compound & theory & remark & energy of formation ΔE$_f$ [eV/atom] \\
\hline
Si$_{32.6}$B$_{2.5}$O$_{57.2}$N$_{7.8}$ glass & ML-r²SCAN+rVV10 & a learned potential made the glass & -2.66 \\